Properties predicted by machine learning for real and hypothetical materials

[ML-r2SCAN] LiIn4F12 (I4/mmm): electronic density of states N(E_F) with SO coupling = 0.089 per eV per atom